Crystal; Space group; Theory; Solar energy absorption of an opaque layer [%]
orthorhombic Hf₂AsC; Cmcm; ML-r2SCAN; 53.4
IrPdSn2; Pmc21; ML-r2SCAN; 44.1